crystal & space group & system & theory & remark & result \\
\hline
SnSr₄N₄ & C2/c, #15 & substitutional antimony on the tin site & an ML model of the study of a defect (r2SCAN, against HSE06's band edges) & further charges may be stable & defect formation enthalpy at mid-gap EF under the growth conditions most favourable to the defect -0.2 eV \\
HgCu₂SiTe₃S & Cm, #8 & substitutional oxygen on the sulfur site, in the growth limit that most favours this defect & ML-r2SCAN+rVV10 with HSE06 band edges & further charges may be stable & energy of defect formation with the Fermi level at the gap centre 1.7 eV \\
AgYBaSe₃ & Cmcm, #63 & hydrogen interstitial & an ML model of the study of a defect (r2SCAN, against HSE06's band edges) & further charges may be stable & defect formation enthalpy at mid-gap EF under the growth conditions most favourable to the defect 2.0 eV \\
V₂Zn₂O₇ & C2/c, #15 & substitutional aluminum on the zinc site & an ML model of the study of a defect (r2SCAN, against HSE06's band edges) & further charges may be stable & defect formation enthalpy at mid-gap EF under the growth conditions most favourable to the defect -0.5 eV \\
Mg2GaSbN4 & Pmn21 & interstitial P, in the growth that favours it most & ML-r2SCAN with HSE06 band edges & further charges may be stable & energy of defect formation with the Fermi level at the gap centre 5.3 eV \\
SrSe4O9 & P321 & N on Se's site & an ML model of the study of a defect (r2SCAN, against HSE06's band edges) & further charges may be stable & defect formation enthalpy at mid-gap EF under the growth conditions most favourable to the defect 3.1 eV \\
GaN & F4̄3m, #216 & substitutional aluminum on the gallium site, in the growth limit that most favours this defect & ML-r2SCAN with HSE06 band edges & further charges may be stable & energy of defect formation with the Fermi level at the gap centre 0.1 eV \\
Ca₃Nb₂O₁₈Sb₄ & P1̄, #2 & niobium self-interstitial, in the growth limit that most favours this defect & ML-r2SCAN with HSE06 band edges & further charges may be stable & energy of defect formation with the Fermi level at the gap centre 1.7 eV \\
AlCa₆N₅ & P6₃/mcm, #193 & antisite aluminum on the calcium sublattice, in the growth limit that most favours this defect & ML-r2SCAN with HSE06 band edges & further charges may be stable & energy of defect formation with the Fermi level at the gap centre 0.2 eV \\
NaInTe2 & Fd-3m & Cl on Te's site, in the growth that favours it most & ML-r2SCAN+rVV10 with HSE06 band edges & further charges may be stable & energy of defect formation with the Fermi level at the gap centre 0.1 eV \\
Zn2GaSbO6 & R3 & interstitial Mg & an ML model of the study of a defect (r2SCAN+rVV10, against HSE06's band edges) & further charges may be stable & defect formation enthalpy at mid-gap EF under the growth conditions most favourable to the defect 0.3 eV \\
USr₂O₅ & P2₁/c, #14 & missing oxygen atom & an ML model of the study of a defect (r2SCAN, against HSE06's band edges) & further charges may be stable & defect formation enthalpy at mid-gap EF under the growth conditions most favourable to the defect 0.1 eV \\
SrBi2O4 & C2/m & Ir on Bi's site & an ML model of the study of a defect (r2SCAN+rVV10, against HSE06's band edges, with one trapped carrier's self-interaction removed) & further charges may be stable & defect formation enthalpy at mid-gap EF under the growth conditions most favourable to the defect 2.0 eV \\
NB & P3m1 & B vacancy, in the growth that favours it most & ML-r2SCAN with HSE06 band edges & further charges may be stable & energy of defect formation with the Fermi level at the gap centre 7.0 eV \\
Ti₁₁PtO₂₄ & Cm, #8 & substitutional zirconium on the titanium site, in the growth limit that most favours this defect & ML-r2SCAN with HSE06 band edges & further charges may be stable & energy of defect formation with the Fermi level at the gap centre 0.3 eV \\
V₂CdO₆ & C2/m, #12 & substitutional zirconium on the cadmium site, in the growth limit that most favours this defect & ML-r2SCAN with HSE06 band edges & further charges may be stable & energy of defect formation with the Fermi level at the gap centre -0.4 eV \\
HfOSe & P213 & interstitial Li & an ML model of the study of a defect (r2SCAN, against HSE06's band edges) & further charges may be stable & defect formation enthalpy at mid-gap EF under the growth conditions most favourable to the defect 1.5 eV \\
CaSi₂O₅ & P1̄, #2 & substitutional phosphorus on the silicon site, in the growth limit that most favours this defect & ML-r2SCAN with HSE06 band edges & further charges may be stable & energy of defect formation with the Fermi level at the gap centre 1.0 eV \\
In₂Al₄As₃P₃ & I4̄2d, #122 & substitutional silicon on the phosphorus site, in the growth limit that most favours this defect & ML-r2SCAN with HSE06 band edges & further charges may be stable & energy of defect formation with the Fermi level at the gap centre 0.9 eV \\
Ge8Se7Te & P-1 & Se vacancy, in the growth that favours it most & ML-r2SCAN+rVV10 with HSE06 band edges & further charges may be stable & energy of defect formation with the Fermi level at the gap centre 1.9 eV \\
Lu₆Ge₄O₁₇ & P2/c, #13 & substitutional bromine on the oxygen site, in the growth limit that most favours this defect & ML-r2SCAN with HSE06 band edges & further charges may be stable & energy of defect formation with the Fermi level at the gap centre 1.5 eV \\
MgSrF₄ & C2/m, #12 & fluorine self-interstitial, in the growth limit that most favours this defect & ML-r2SCAN with HSE06 band edges & further charges may be stable & energy of defect formation with the Fermi level at the gap centre -0.7 eV \\
Sr₃P₄ & Fdd2, #43 & substitutional palladium on the strontium site & an ML model of the study of a defect (r2SCAN, against HSE06's band edges) & further charges may be stable & defect formation enthalpy at mid-gap EF under the growth conditions most favourable to the defect 2.2 eV \\
zircon-type HfSiO₄ & - & oxygen self-interstitial & an ML model of the study of a defect (r2SCAN, against HSE06's band edges) & further charges may be stable & defect formation enthalpy at mid-gap EF under the growth conditions most favourable to the defect 3.2 eV \\
Zn₄Cu₂Ba₉O₁₄ & C2/m, #12 & missing zinc atom, in the growth limit that most favours this defect & ML-r2SCAN with HSE06 band edges & further charges may be stable & energy of defect formation with the Fermi level at the gap centre 1.4 eV \\
ZnCdSe₂ & I4̄2d, #122 & substitutional yttrium on the cadmium site, in the growth limit that most favours this defect & ML-r2SCAN+rVV10 with HSE06 band edges & further charges may be stable & energy of defect formation with the Fermi level at the gap centre 0.7 eV \\
L-Mg₂NF & - & substitutional vanadium on the magnesium site, in the growth limit that most favours this defect & ML-r2SCAN with HSE06 band edges & further charges may be stable & energy of defect formation with the Fermi level at the gap centre 1.7 eV \\
ScAgF₄ & P3̄, #147 & missing fluorine atom, in the growth limit that most favours this defect & ML-r2SCAN with HSE06 band edges & further charges may be stable & energy of defect formation with the Fermi level at the gap centre 2.1 eV \\
GaLaGeS₄ & P2₁, #4 & substitutional zirconium on the lanthanum site, in the growth limit that most favours this defect & ML-r2SCAN+rVV10 with HSE06 band edges & further charges may be stable & energy of defect formation with the Fermi level at the gap centre 1.4 eV \\
BeO & F-43m & La on Be's site & an ML model of the study of a defect (r2SCAN, against HSE06's band edges, with one trapped carrier's self-interaction removed) & further charges may be stable & defect formation enthalpy at mid-gap EF under the growth conditions most favourable to the defect 4.7 eV \\
RbSb₂ & C2/m, #12 & substitutional oxygen on the antimony site, in the growth limit that most favours this defect & ML-r2SCAN+rVV10 with HSE06 band edges & further charges may be stable & energy of defect formation with the Fermi level at the gap centre 1.3 eV \\
Y₂Si₂O₇ & P2₁/c, #14 & hydrogen interstitial & an ML model of the study of a defect (r2SCAN, against HSE06's band edges, with one trapped carrier's self-interaction removed) & further charges may be stable & defect formation enthalpy at mid-gap EF under the growth conditions most favourable to the defect 1.3 eV \\